Estimated by a model fitted to DFT

We ran surrogate HSE on a complex of the vanadium interstitial and a rhenium-for-hafnium substitution in ferroelectric orthorhombic HfO2 (remark: shallow levels aren't counted) and found that its trap depth E_c − E_t (+3/+2) is 3.23 eV.
We ran ML-estimated HSE on the Cr_i-Bi_C associate in zinc-blende SiC and found that its E_bind for Fermi level at the valence band maximum (> 0 is attractive) is -1.02 eV.
When the Na_Si-N_O associate in quartz (SiO2) (#154) is calculated with surrogate HSE (remark: shallow levels aren't counted), the trap depth E_c − E_t (+2/+1) is 6.1 eV.